Q: What does ML-r2SCAN+rVV10 with HSE06 band edges give for the Ca<sub>3</sub>WO<sub>6</sub>(001) [P2<sub>1</sub>/c]/Ca<sub>2</sub>SnO<sub>4</sub>(010) [Pbam] heterojunction, lattice match 2?
A: The valence-band edge of Ca<sub>3</sub>WO<sub>6</sub> above that of Ca<sub>2</sub>SnO<sub>4</sub> is -0.31 eV.

Task: estimate the ML-r2SCAN+rVV10 with HSE06 band edges result for the SrMnO<sub>3</sub>(100) [Pm-3m]/BaS<sub>3</sub>(100) [P-42<sub>1</sub>m] heterojunction.
Answer: valence-band edge of SrMnO<sub>3</sub> above that of BaS<sub>3</sub> -1.12 eV